However they are worded, all statements below give machine-learned estimates of the named method's results, not calculations or measurements. Some random noise has been added.

The surrogate HSE06 functional places the trapping energy (energy released when the neutral cluster binds one more neutral interstitial) for the complex formed when the Mo_i defect joins the Sn4V cluster in germanium at 1.8 eV.
Surrogate HSE06 pair dissociation energy (energy needed to split the neutral pair into isolated neutral defects) for Ta substituting for Si as a nearest neighbour of Zn at a site normally held by Si in silicon: 1.5 eV.
For the Pt_i defect and an interstitial Zr atom in adjacent positions in the silicon lattice, the pairing energy (isolated neutral defects minus neutral pair, positive if bound) expected from surrogate HSE06 is about 0.8 eV.
The entry for the first-neighbour pair formed by the C-on-Si substitution and the Al_Si substitutional defect in Si (Fd-3m) records the surrogate HSE06 defect binding energy (pair and separate parts all uncharged, positive means bound) as about 0.76 eV.
For Ge containing interstitial Ni attached to the Zn4V cluster, the surrogate HSE06 interstitial detachment energy (cost of moving the added interstitial far from the cluster, all species neutral) is 1.4 eV.
Checked the surrogate HSE06 defect binding energy (pair and separate parts all uncharged, positive means bound) for the Li interstitial paired with In occupying one Si site at nearest-neighbour distance in SiGe, ordered as zinc blende (the real alloy is random) and got 1.31 eV.
Q: What is the surrogate HSE06 pair binding energy for the first-neighbour pair formed by Fe substituting for Ge and the H_Si substitutional defect in SiGe, ordered as zinc blende (the real alloy is random) (remark: all defects neutral)? A: about 1.6 eV.
Note that the surrogate HSE06 interstitial-to-cluster binding energy for a single Na interstitial trapped by a vacancy with one In on neighbouring lattice sites in germanium (remark: all defects neutral) is 1.6 eV.
Note on a complex of an interstitial Pd atom and interstitial Cu at nearest-neighbour separation in silicon: binding energy (neutral pair relative to its separate neutral parts, positive if bound) with surrogate HSE06 is 0.97 eV.
For the Li interstitial and the C_Ge substitutional defect on neighbouring sites in SiGe, ordered as zinc blende (the real alloy is random), the defect binding energy (pair and separate parts all uncharged, positive means bound) expected from surrogate HSE06 is 0.5 eV.
For reference, the surrogate HSE06 pair stabilization energy (energy saved by combining two neutral defects into a neutral complex) for Ru on the Ge sublattice with one Ba atom in place of a host Si atom as its nearest neighbour in SiGe, ordered as zinc blende (the real alloy is random) is 2.1 eV.
For reference, the surrogate HSE06 pair dissociation energy (energy needed to split the neutral pair into isolated neutral defects) for Y occupying one Si site with an extra O atom between lattice sites as its nearest neighbour in silicon is 1.09 eV.
Turning to F occupying one Ge site as a nearest neighbour of Bi occupying one Si site in SiGe, ordered as zinc blende (the real alloy is random), the surrogate HSE06 neutral binding energy (referenced to the two isolated neutral defects, positive if pairing is favoured) amounts to about 1.54 eV.
